Learned estimates of DFT results for materials that may not exist:

Calculations on VGe2 on a Si(001) substrate, with interfacial Au with ML-r²SCAN with HSE06 band edges (remark: this method failed a lab check) yield an electron barrier of 0.60 eV.
Calculations on Nb3Sb on a Si(110) substrate, with interfacial H with ML-r²SCAN with HSE06 band edges (remark: this method failed a lab check) yield an electron barrier of 0.37 eV.
Calculations on Mo3P on a ZnO(0001) substrate with ML-r²SCAN with HSE06 band edges (remark: this method failed a lab check) yield an electron barrier of -0.31 eV.
Calculations on V2AlC on a c-BN(110) substrate with ML-r²SCAN with HSE06 band edges (remark: this method failed a lab check) yield an electron barrier of 3.11 eV.
Calculations on ZrGa on Ge(001) with ML-r²SCAN with HSE06 band edges (remark: this method failed a lab check) yield an electron barrier of 0.47 eV.
With ML-r²SCAN with HSE06 band edges, we obtain for Rh2Sn on a GaN(0001) substrate (remark: this method failed a lab check) an electron barrier of 1.00 eV.
Calculations on Mo3Ga on ZnTe(001) with ML-r²SCAN with HSE06 band edges (remark: this method failed a lab check) yield an electron barrier of 1.43 eV.
With ML-r²SCAN with HSE06 band edges, we obtain for Ni3Ge on GaP(001) (remark: this method failed a lab check) an electron barrier of 1.22 eV.
With ML-r²SCAN with HSE06 band edges, we obtain for VIr3 on a ZnO(000-1) substrate (remark: this method failed a lab check) an electron barrier of 0.20 eV.
Calculations on YIn on an InAlAs2(001) substrate with ML-r²SCAN with HSE06 band edges (remark: this method failed a lab check) yield an electron barrier of 0.16 eV.
Calculations on Ni2In3 on a GaAs(110) substrate with ML-r²SCAN with HSE06 band edges (remark: this method failed a lab check) yield an electron barrier of 0.72 eV.
With ML-r²SCAN with HSE06 band edges, we obtain for TiPt8 on an AlGaAs2(110) substrate (remark: this method failed a lab check) an electron barrier of 0.89 eV.
With ML-r²SCAN with HSE06 band edges, we obtain for ScGe on an InAlP2(001) substrate (remark: this method failed a lab check) an electron barrier of 0.87 eV.
Calculations on Er5Si3 on c-BN(110) with ML-r²SCAN with HSE06 band edges (remark: this method failed a lab check; 4f levels left out) yield an electron barrier of 2.67 eV.
Calculations on VPt on Si(001), with segregated Cl with ML-r²SCAN with HSE06 band edges (remark: this method failed a lab check) yield an electron barrier of 0.61 eV.
Calculations on ZrGe on H-terminated diamond(110) with ML-r²SCAN with HSE06 band edges (remark: this method failed a lab check) yield an electron barrier of 4.71 eV.
Calculations on NiZn on a 4H-SiC(000-1) substrate with ML-r²SCAN with HSE06 band edges (remark: this method failed a lab check) yield an electron barrier of 1.18 eV.
With ML-r²SCAN with HSE06 band edges, we obtain for Ti on a SiGe(001) substrate (remark: this method failed a lab check) an electron barrier of 0.46 eV.
With ML-r²SCAN with HSE06 band edges, we obtain for Hf5Ge3 on a ZnO(10-10) substrate (remark: this method failed a lab check) an electron barrier of -0.27 eV.
Calculations on Hf2Ga3 on a 4H-SiC(000-1) substrate with ML-r²SCAN with HSE06 band edges (remark: this method failed a lab check) yield an electron barrier of 1.34 eV.
With ML-r²SCAN with HSE06 band edges, we obtain for FeB4 on an AlGaSb2(001) substrate (remark: this method failed a lab check) an electron barrier of 0.46 eV.
With ML-r²SCAN with HSE06 band edges, we obtain for HfGa2 on O-terminated diamond(110) (remark: this method failed a lab check) an electron barrier of 3.39 eV.
Calculations on PdH on a ZnO(0001) substrate with ML-r²SCAN with HSE06 band edges (remark: this method failed a lab check) yield an electron barrier of 0.60 eV.
With ML-r²SCAN with HSE06 band edges, we obtain for Ti3Ir on a ZnS(001) substrate (remark: this method failed a lab check) an electron barrier of 1.07 eV.
With ML-r²SCAN with HSE06 band edges, we obtain for MnSi on a SiGe(110) substrate (remark: this method failed a lab check) an electron barrier of 0.64 eV.
Calculations on Ta2Se on GaN(000-1) with ML-r²SCAN with HSE06 band edges (remark: this method failed a lab check) yield an electron barrier of 1.14 eV.
With ML-r²SCAN with HSE06 band edges, we obtain for Zr3In on an InAlAs2(110) substrate (remark: this method failed a lab check) an electron barrier of 0.35 eV.
Calculations on YS on a BAs(001) substrate with ML-r²SCAN with HSE06 band edges (remark: this method failed a lab check) yield an electron barrier of 1.69 eV.
Calculations on ScP on a 4H-SiC(000-1) substrate with ML-r²SCAN with HSE06 band edges (remark: this method failed a lab check) yield an electron barrier of 2.12 eV.
With ML-r²SCAN with HSE06 band edges, we obtain for Pt2Si on an InAlAs2(110) substrate (remark: this method failed a lab check) an electron barrier of 0.58 eV.
Calculations on Ir2Si on CdZnTe2(001) with ML-r²SCAN with HSE06 band edges (remark: this method failed a lab check) yield an electron barrier of 0.82 eV.
Calculations on Sc3FeC4 on an AlN(000-1) substrate with ML-r²SCAN with HSE06 band edges (remark: this method failed a lab check) yield an electron barrier of 1.81 eV.